Estimated by a model fitted to DFT

orthorhombic V2MoO8(010) with an orthorhombic V6Si5(011) overlayer by surrogate r2SCAN+rVV10 (remark: this method failed a lab check: work of separation) => work of separation (WoS) 2.68 J m⁻²
AuCu3-type TmIn3(100) with a fcc Co(111) overlayer by surrogate r2SCAN+rVV10 => work of separation (WoS) 2.72 J m⁻²
rhombohedral Bi2Se3(0001) with a cubic V3Sn(100) overlayer by surrogate r2SCAN+rVV10 (remark: this method failed a lab check: work of separation) => work of separation (WoS) 2.13 J m⁻²
monoclinic Te2O5(10-1) with a tetragonal BaS3(100) overlayer by surrogate r2SCAN+rVV10 => work of separation (WoS) 0.81 J m⁻²
double perovskite Ca3WO6(010) with an orthorhombic SrNbO3(100) overlayer by surrogate r2SCAN+rVV10 (remark: this method failed a lab check: work of separation) => work of separation (WoS) 2.8 J m⁻²
fluorite-type NiSi2(111) with a C40 TaGe2(0001) overlayer by surrogate r2SCAN+rVV10 => work of separation (WoS) 2.35 J m⁻²
cubic LaNi2(111) with a hexagonal BaAg5(0001) overlayer by surrogate r2SCAN+rVV10 => work of separation (WoS) 1.96 J m⁻²
cubic Tl2PtCl6(110) with an orthorhombic FeSe2(010) overlayer by surrogate r2SCAN+rVV10 => work of separation (WoS) 0.63 J m⁻²
antifluorite Na2O(110) with a monoclinic Ti8Se3(001) overlayer by surrogate r2SCAN+rVV10 (remark: this method failed a lab check: work of separation) => work of separation (WoS) 1.73 J m⁻²
cubic RuAl(110) with a hexagonal Re(0001) overlayer by surrogate r2SCAN+rVV10 => work of separation (WoS) 5.33 J m⁻²
Pm-3n Nb3Ge(100) on R-3m Ba3Nb2O8(0001) by surrogate r2SCAN+rVV10 (remark: this method failed a lab check: work of separation) => work of separation (WoS) 1.14 J m⁻²
tetragonal Sr2TiO4(001) with a C15 YPt2(111) overlayer by surrogate r2SCAN+rVV10 (remark: this method failed a lab check: work of separation) => work of separation (WoS) 1.53 J m⁻²
hexagonal Pt2Si3(10-10) with a tetragonal CoPt(001) overlayer by surrogate r2SCAN+rVV10 => work of separation (WoS) 4.01 J m⁻²
orthorhombic Y4C5(110) with a L10 NbIr(110) overlayer by surrogate r2SCAN+rVV10 => work of separation (WoS) 3.05 J m⁻²
cubic AlAs(110) with a cubic HfRu(111) overlayer by surrogate r2SCAN+rVV10 (remark: this method failed a lab check: work of separation) => work of separation (WoS) 2.98 J m⁻²
trigonal HfTe2(0001) with a cubic YIr2(111) overlayer by surrogate r2SCAN+rVV10 => work of separation (WoS) 1.72 J m⁻²
tetragonal YPO4(110) with a hexagonal Al5C3N(0001) overlayer by surrogate r2SCAN+rVV10 => work of separation (WoS) 0.99 J m⁻²
Pm-3m TiRu(100) on I-4 Ni3P(110) by surrogate r2SCAN+rVV10 => work of separation (WoS) 4.52 J m⁻²
Fd-3m SrPd2(100) on Fm-3m BaO(100) by surrogate r2SCAN+rVV10 (remark: this method failed a lab check: work of separation) => work of separation (WoS) 1.33 J m⁻²
P63/mcm Hf5Ge3(10-10) on I41/amd MoB(001) by surrogate r2SCAN+rVV10 => work of separation (WoS) 4.53 J m⁻²
apatite Ca5P3O12F(0001) with a hexagonal Sc2O2S(0001) overlayer by surrogate r2SCAN+rVV10 => work of separation (WoS) 0.71 J m⁻²
Fm-3m Ag(111) on Cmc21 WP2(111) by surrogate r2SCAN+rVV10 => work of separation (WoS) 1.77 J m⁻²
P42/mnm Ti2N(110) on Fm-3m Na2Te(111) by surrogate r2SCAN+rVV10 (remark: this method failed a lab check: work of separation) => work of separation (WoS) 0.91 J m⁻²
hexagonal Si3N4(10-10) with a cubic La(100) overlayer by surrogate r2SCAN+rVV10 (remark: this method failed a lab check: work of separation) => work of separation (WoS) 3.09 J m⁻²